Machine-learning estimates, not calculations

compound & functional & remark & work of interfacial separation [J m-2] \\
\hline
Sc$_{3}$InN(110) with a manganese bismuth (10-10) overlayer & ML-estimated r2SCAN+rVV10 & - & 1.95 \\
Pm-3m PdCu3(110) on P4mm BaTiO3(100) & ML-estimated r2SCAN+rVV10 & this method failed a lab check: work of separation & 1.59 \\